Task: estimate the ML-r2SCAN+rVV10 result for rhombohedral Sr3Po2Br2 (R-3m).
Answer: hole effective mass m_h* 0.9 mₑ

Q: What does ML-r2SCAN+rVV10 give for monoclinic RbAgBaBr4 (P2_1/m)?
A: The hole effective mass m_h* is 1.5 mₑ.